The following values are all machine-learning estimates of the named functional's results, rather than calculations or measurements. Some random noise has been added.

Result for the nickel-nitrogen pair (Ni<sub>i</sub>–N<sub>O</sub>) in monoclinic zirconia, surrogate HSE06 level, complex binding energy (neutral pair from neutral constituents, positive = bound): about 3.7 eV.
For the overall cluster binding energy (all species neutral, positive when more stable than the fully separated parts) of a cluster of one Se and two Sb substituted next to a vacancy in diamond cubic Si, surrogate HSE06 yields 5.68 eV.
As for a Co–F defect pair (Co(i)–F(O)) in θ-Al2O3, the binding energy (positive if they attract) (between neutral defects) with surrogate HSE06 comes out at about -0.11 eV.
With exchange and correlation described by surrogate HSE06, the association energy (positive if bound) for neutral defects for a defect pair of O-site C and the Na interstitial (C(O)–Na(i)) in antiferrodistortive STO is 2.8 eV.
The surrogate r²SCAN prediction for the segregation energy per atom (most stable interface position minus a position inside the semiconductor) of interstitial Co placed at the Mo₂C (ζ-Fe2N type)-on-Si(110) interface (remark: an idealized interface) is about -2.2 eV.
Property: pair binding energy for neutral defects (energy released on pairing); system: the Na(Ga)–Cr(i) pair in zinc blende gallium(III) antimonide; surrogate HSE06 value: about 2.3 eV.
